These calculated values have been blurred a little, so none is exact

cubic BN, complex of a vacancy on the B sublattice and one C atom in place of a host B atom at nearest-neighbour separation | approximate HSE06 | ε(-1/-2) referenced to the valence band edge: 3.33 eV
wurtzite GaN (P63mc), N vacancy | approximate HSE06 (remark: at or just beyond a band edge in HSE06) | charge transition level (0/-1) below the conduction band minimum: -0.15 eV
diamond cubic Si (Fd-3m), complex of Sb substituting for Si and the S-on-Si substitution at nearest-neighbour separation | approximate HSE06 | fixed-charge binding energy (q = +1): 0.78 eV
α-Al2O3, La_Al substitution next to Ti at an Al site | approximate HSE06 | binding energy (positive if they attract) (La_Al(0) + Ti_Al(0) → La_Al–Ti_Al(0)): 0.28 eV